Surrogate-model predictions

At the ML-r2SCAN+rVV10 level, tetragonal TaAs(103)/cubic ZrMo2(110) shows a work of separation W_sep of 3.5 J/m². According to ML-r2SCAN+rVV10, F-43m NiMnSb(110) on 4H SiC(0001)B (remark: this method failed a lab check: work of separation) has a work of separation W_sep of 2.8 J/m².